Estimated by a model fitted to DFT

When a complex of the Cu-on-Hf substitution and a single La atom replacing Hf at nearest-neighbour separation in baddeleyite-type HfO2 is calculated with ML-estimated HSE06, the binding energy of the -3 complex is 0.22 eV.